These calculated values have been blurred a little, so none is exact.

The approximate HSE06 number for the metastable acceptor level (-/0) below E_c of the complex formed by yttrium incorporated on the hafnium sublattice and nitrogen incorporated on the oxygen sublattice in monoclinic HfO₂ (P2₁/c) is about 3.79 eV.
For the metastable triple acceptor level (3-/2-) below E_c for P on Ge's site next to a vacancy of Ge in alpha-quartz GeO2 (P3121) (remark: P_Ge–v_Ge(-3) may not be converged; P_Ge–v_Ge can rearrange into a lower defect), the approximate HSE06 value is 1.75 eV.
According to approximate HSE06, the metastable double donor level (+/2+) below E_c for the complex formed by the carbon self-interstitial and titanium incorporated on the silicon sublattice in 4H-SiC (P6₃mc) equals 2.17 eV.
Method: approximate HSE06; property: metastable acceptor level (-/0) below E_c; structure: Al on Si's site next to interstitial H in alpha-quartz SiO2 (P3221); value: 0.23 eV.
This section concerns the complex formed by an oxygen vacancy and tantalum incorporated on the hafnium sublattice in monoclinic ordered Hf₀.₅Zr₀.₅O₂ (Pc, alloy with ordered site occupancy), whose metastable transition level (4-/3-) below E_c in approximate HSE06 is about 0.34 eV.
We report the approximate HSE06 metastable double donor level (+/2+) below E_c for O on N's site next to S on N's site in BN (F-43m) as about 1.34 eV.
The approximate HSE06 prediction for the metastable acceptor level (-/0) below E_c of the oxygen self-interstitial in o-HfO₂ (Pca2₁) is 3.39 eV.
In this work, the metastable acceptor level (-/0) below E_c for the complex formed by the hydrogen interstitial and fluorine incorporated on the oxygen sublattice in monoclinic ordered Hf₀.₅Zr₀.₅O₂ (Pc, alloy with ordered site occupancy) at the approximate HSE06 level is 0.18 eV.
Modelling Y on La's site next to interstitial H in hexagonal La2O3 (P-3m1) with approximate HSE06, one finds that the metastable donor level (0/+) below E_c is 0.04 eV.
The approximate HSE06 prediction for the metastable acceptor level (-/0) below E_c of the hydrogen interstitial in α-BeO is 4.65 eV.
In approximate HSE06, the metastable double acceptor level (2-/-) below E_c associated with the complex formed by fluorine incorporated on the oxygen sublattice and calcium incorporated on the aluminum sublattice in alpha-Al₂O₃ (R3̄c) is 0.89 eV.
For the metastable double acceptor level (2-/-) below E_c of the complex formed by the hydrogen interstitial and oxygen incorporated on the nitrogen sublattice in beta-Si₃N₄, approximate HSE06 yields 0.84 eV.
The approximate HSE06 prediction for the metastable donor level (0/+) below E_c of the complex formed by silicon incorporated on the lanthanum sublattice and germanium incorporated on the lanthanum sublattice in A-La₂O₃ is about 2.8 eV.
The approximate HSE06 prediction for the metastable acceptor level (-/0) below E_c of As on Si's site next to B on Si's site in α-quartz SiO2 (P3221) is 2.48 eV.
The predicted metastable donor level (0/+) below E_c for Al on Zn's site next to a vacancy of Ga in InGaZnO4 (P2/m, an ordered alloy) (remark: the host may rearrange around Al_Zn–v_Ga(+1); Al_Zn–v_Ga can rearrange into a lower defect), using approximate HSE06, is about 1.30 eV.
Entry for the complex formed by the fluorine interstitial and lanthanum incorporated on the zirconium sublattice in monoclinic ZrO₂ (P2₁/c): approximate HSE06 metastable double acceptor level (2-/-) below E_c = 3.67 eV.
Approximate HSE06 puts the metastable triple acceptor level (3-/2-) below E_c for the complex formed by a strontium vacancy and aluminum incorporated on the titanium sublattice in antiferrodistortive SrTiO₃ (remark: sensitive to the host's soft mode; the perfect host can distort, which the reference lacks) at about 2.9 eV.
